Approximate values from a learned model for known or invented materials.

In12LaPdSnZr (space group Pmmm); ML-r2SCAN; bulk-to-shear modulus ratio 2.60
Sr4As2O (space group Cmce); ML-r2SCAN; Eg (r2SCAN, no SOC) 1.51 eV
As2CaLi4 (space group P42/mnm), neutral arsenic vacancy, μ_As at the As-rich limit; ML-r2SCAN; unrelaxed defect formation energy 4.39 eV
Ag5Au7LaMg6Sr2 (space group P6/mmm); ML-r2SCAN; interband imaginary permittivity ε″ at 1 eV 42.2
La6Sb4O12Se3 (space group Fd-3m), at 300 K; ML-r2SCAN; lattice thermal diffusivity 0.71 mm²/s
KTlFe2Sb2F16 (space group Pmna); ML-r2SCAN+U; energy by which FM order is favored over the best competing order -33 meV per magnetic atom
Sc2Si5Ge5 (space group I4mm); ML-r2SCAN; elastic constant C66 53.6 GPa
Sn3Sr (space group C2/m), arsenic substituting for tin, growth conditions most conducive to defect formation; ML-r2SCAN with HSE06 band edges (remark: further charges may be stable); defect formation energy ΔHD,q (q = +1, EF = EV) 0.28 eV
CuScSn (space group P63mc); ML-r2SCAN; ħω_p (intraband, unscreened) 1.96 eV
CrRh8 (space group I4/mmm); ML-r2SCAN; ħω_p (intraband, unscreened) 6.83 eV
MgF2 (space group P-3m1); ML-r2SCAN and r2SCAN+rVV10; max. polar LO freq. 647 cm-1
Nb3NiRu2 (space group Cmmm); ML-r2SCAN; interband imaginary permittivity ε″ at 0.5 eV 92
Ba2F8LaTl (space group I-4m2); ML-r2SCAN shifted to the HSE06 gap; predicted E_onset − Eg 0.124 eV
Cu2P2RaSe12Si4 (space group P-1); ML-r2SCAN; Eg (r2SCAN, no SOC) 1.66 eV
C2PSiV4 (space group P-6m2); ML-r2SCAN; interband imaginary permittivity ε″ at 0.5 eV 52
MgCu2-type HfMo2(110) on rhombohedral Ba3W2O9(11-20); ML-r2SCAN+rVV10; interface dipole 2.37 eV